Output of a DFT surrogate for possibly hypothetical materials (not simulated directly):

- CuAsO4 in #63: ML-HSE06, on the structure from r2SCAN+U electronic contribution to the dielectric constant 5.77
- ZnGaAlO4 in #95: ML-r2SCAN optical dielectric constant calculated with r2SCAN 3.54
- Sr4Nb2O9 in Pbcn: ML-r2SCAN+U and HSE06 electronic contribution to the dielectric constant 3.62
- Sr6Ti5Si4O24 in #82: ML-r2SCAN and HSE06 electronic contribution to the dielectric constant 3.79
- CaBr2·6H2O in #150: ML-HSE06 electronic contribution to the dielectric constant 2.50
- Ag2InBS4 in #82: ML-r2SCAN optical dielectric constant calculated with r2SCAN 6.85
- Sr4LaYAs2O12 in #4: ML-r2SCAN electronic contribution to the dielectric constant 3.79
- Ca38Mn2Pt3N24 in #155: ML-r2SCAN optical dielectric constant calculated with r2SCAN 8.6